In place of calculations or measurements, all entries below give a machine-learned model's estimate of what the named method would yield. Some random noise has been added.

With surrogate r²SCAN, the segregation energy per atom (most stable interface position minus a position inside the semiconductor) for aluminum substituting for Si at the junction of PtZn and Si (001) (remark: an idealized interface) is -2.2 eV.
Surrogate HSE06 puts the binding energy (positive if they attract) (between neutral defects) for a close oxygen Frenkel pair in ZrSiO4 (zirconium(IV) silicate) (No. 141) at about 8.64 eV.
We consider a-Al₂O₃ on Si₃Ge (001) with one bismuth atom in place of a host Si atom at the interface (remark: an idealized interface; a learned potential made the glass), for which the surrogate r²SCAN segregation energy per dopant atom is -1.40 eV.
Within surrogate HSE06, the complex binding energy (positive = bound) for neutral defects for a pair made of Br incorporated on the As sublattice and O incorporated on the As sublattice in B3 aluminum arsenide comes to about 0.5 eV.
The surrogate HSE06 number for the binding energy (positive if they attract) (between neutral defects) of a defect pair of substitutional Mg and substitutional Mg in diamond cubic Si (Fd-3m) is 1.8 eV.
Result for a single bismuth atom replacing Si sitting between the Sb film and the Si (001) surface (remark: an idealized interface), surrogate r²SCAN level, interface segregation energy: about -1.1 eV.
